Surrogate-model predictions for possibly hypothetical materials (not first-principles results):

[ML-r2SCAN meta-GGA] Ca3PtSn3 (#12), (100) surface: DFT-r2SCAN adsorption energy of atomic fluorine = -2.65 eV
[an ML model of the study of adsorption in HSE06 (starting from r2SCAN's structures)] Cs4TiO4 (P21/c), (10-1) surface: HSE06-calculated sulfur adsorption energy ΔE_S = -0.45 eV
[an ML model of the study of adsorption in HSE06+D4 (starting from r2SCAN's structures)] RbAuS3 (#15), (010) surface: HSE06+D4 adsorption energy of sulfur = 0.50 eV
[ML-RPBE] Te3Ga4 (R-3m), (0001) surface: energy of nitrogen adsorption with the revised Perdew–Burke–Ernzerhof (RPBE) functional = 1.59 eV